Estimated by a model fitted to DFT

## monoclinic HfO2, sodium–yttrium defect pair (Na_i–Y_Hf)
estimated HSE06 hybrid DFT results
pairing energy (positive means attraction) for (Y_Hf–Na_i)^× formed from Y_Hf′ + Na_i^•: 0.32 eV

## 3C-SiC (space group F-43m, #216), germanium–beryllium defect pair (GeSi–BeSi)
ML-HSE06 hybrid DFT results
pairing energy (positive means attraction) for (Be_Si–Ge_Si)^× formed from Be_Si^× + Ge_Si^×: -0.04 eV